Surrogate-model predictions

Compound, Space group, Case, Theory, Migration barrier [eV]
polar orthorhombic HfO2, Pca21, "Pd_i diffusion, q=0", ML-r²SCAN, 1.22